Machine-learning estimates, not calculations

crystal & space group & case & theory & remark & result \\
\hline
4H-SiC & - & extra, interstitial Cr atom beside O substituting for C & estimated HSE06 & shallow levels aren't counted & transition level above valence band (0/-1) 3.08 eV \\
monoclinic HfO2 & - & nearest-neighbor pair of a P atom occupying a Hf site and substitutional Al on the Hf sublattice & ML-predicted HSE06 & shallow levels aren't counted & E_C − ε(0/-2) 1.39 eV \\
monoclinic ZrO2 & P21/c & nearest-neighbor pair of interstitial O and substitutional Sc on the Zr sublattice & ML-HSE06 & shallow levels aren't counted & ε(+1/0) referenced to the valence band edge 1.28 eV \\
wurtzite GaN & - & nearest-neighbor pair of Ge replacing a Ga atom and Ca on the Ga site & estimated HSE06 & - & binding energy (positive if they attract) (Ca_Ga(-1) + Ge_Ga(+1) → Ca_Ga–Ge_Ga(0)) 0.56 eV \\
bixbyite In2O3 & - & C at a site normally held by In paired with B occupying one In site at nearest-neighbour distance & surrogate HSE06 & shallow levels aren't counted & transition level above valence band (+3/+2) 0.2 eV \\
α-Al2O3 & - & V_Al vacancy paired with the Al vacancy & ML-predicted HSE06 & - & pair binding energy (v_Al(-1) + v_Al(0) → v_Al–v_Al(-1)) 1.37 eV \\
sinoite (Si2N2O) & - & Se occupying one O site as a nearest neighbour of substitutional Mo on the Si site & estimated HSE06 & - & fixed-charge binding energy (q = +2) 0.87 eV \\
w-AlN & - & Mn on Al's site next to Te on N's site & surrogate HSE06 & - & complex binding energy, Mn_Al(0) + Te_N(+1) → Mn_Al–Te_N(+1) 1.1 eV \\
2H-MoS2 & P63/mmc & Hf_Mo-Zr_Mo pair & estimated HSE06 & - & binding energy with pair and constituents neutral 0.34 eV \\
diamond (C) & - & As in place of one C atom next to Nb replacing a C atom & ML-HSE06 & - & complex binding energy for total charge -1 2.3 eV \\
β-Si3N4 & - & Na atom occupying a Si site next to Ta in place of one Si atom & ML-predicted HSE06 & shallow levels aren't counted & CBM-referenced depth of ε(-1/-2) 3.72 eV \\
silicon & - & complex of P on the Si site and an extra, interstitial H atom & ML-estimated HSE06 & - & binding energy with pair and constituents neutral 1.45 eV \\
Ga2O3 & - & Fe atom at an interstitial site in charge state 0, β-phase & ML-predicted r2SCAN & - & long-range migration barrier 0.24 eV \\